Predictions of a model fitted to DFT for known or invented materials:

Crystal, Symmetry, Case, Method, Remark, Result
amorphous Al60Fe23Mg17 oxide, -, -, ML-r2SCAN, a learned potential made the glass, static relative permittivity 10.0
aluminum containing dissolved scandium at 550 kelvin, -, -, ML-r2SCAN, -, segregation free energy at grain boundaries (ΔF_seg) -0.38 eV
Lu2SiO5, P21/c, -, ML-r²SCAN+rVV10, -, mh 4.4 mₑ
Cs2LiRhF6, "Fm-3m, #225", -, ML-HSE06, -, ε∞ 2.47
TlCd5O(OK)6F5, "P1, #1", -, ML-HSE06, -, predicted band gap Eg 2.08 eV
(NH4)(N3), Pmna, -, ML-r²SCAN+rVV10, -, mh 2.99 mₑ
NbNi6Te2, "I4mm, #107", (110) surface, ML-r²SCAN+D4, -, surface formation energy 1.07 J m⁻²
CuZn4S5, "I-4, #82", -, ML-r2SCAN, -, ΔEf -0.78 eV per atom
Sr16AcLa7Sc7PaO48, "P-1, #2", -, ML-HSE06, -, predicted band gap Eg 3.83 eV
amorphous Ag70Y30 oxynitride with 50% N, -, -, ML-r2SCAN, a learned potential made the glass, static relative permittivity 20.0
Ac2SbO4, I4/mmm, (001) surface, an ML model of the study of adsorption in HSE06+D4 (starting from r²SCAN's structures), -, HSE06+D4 adsorption energy of hydrogen -0.37 eV
LaPd2InGa2, "P-3m1, #164", -, ML-r2SCAN, -, predicted band gap Eg 0.00 eV
a-Al0.63Ta0.16Si0.13Ti0.08O1.77, -, -, ML-r2SCAN, a learned potential made the glass, energy of formation per atom -3.06 eV per atom
Zr3Tl gate electrode on a-Al2O3, -, -, ML-r2SCAN, a learned potential made the glass, work of adhesion Wad for rigid separation 1.81 J m⁻²
LaRu2/InGaP2(001) contact, -, -, ML-r²SCAN with HSE06 band edges, this method failed a lab check, n-type barrier height 0.56 eV
amorphous Ta80Lu17Ca3 oxide, -, -, ML-r²SCAN+rVV10, a learned potential made the glass, density 7.79 g cm⁻³
Cs4NpO5, "I4, #79", -, ML-r2SCAN, -, r2SCAN-calculated ε_inf 3.49
Rh3Al5O12, "P1, #1", -, ML-r2SCAN, -, ε(0) 10.2
Cd2Cu15Sn8Te13O12, "R-3m, #166", -, ML-r²SCAN+rVV10, -, ΔEf -0.61 eV per atom
"GaAs/In0.375Al0.625As0.125Sb0.875 heterojunction, coherently strained to (001)-oriented AlAs0.375Sb0.625", -, -, ML-HSE06 + SOC, this method failed a lab check, electron barrier from GaAs into In0.375Al0.625As0.125Sb0.875 0.92 eV
Cr(110) on LaGaO3(120) (orthorhombic perovskite structure), -, -, ML-r²SCAN+rVV10 with HSE06 band edges, -, n-type barrier height 1.78 eV
a-Se0.51As0.3Ga0.1Sb0.09, -, -, ML-r²SCAN+rVV10, a learned potential made the glass, ΔE_form -0.18 eV per atom
monolayer TiS3 on Ir(100), -, -, ML-r²SCAN+rVV10 with HSE06 band edges, this method failed a lab check, n-type barrier height 0.07 eV
La6Co3Ag, "P21/m, #11", -, ML-r2SCAN, -, modulus of rigidity 11.1 GPa